ML estimates for known or invented materials (not calculations).

According to ML-r2SCAN, NaV3Ag2Sn3O15 (space group C2/c) has a hole effective mass of 11.5 m0.
According to ML-r2SCAN+rVV10, MgBeSe₂ (space group Cm) has a hole effective mass of 0.81 m0.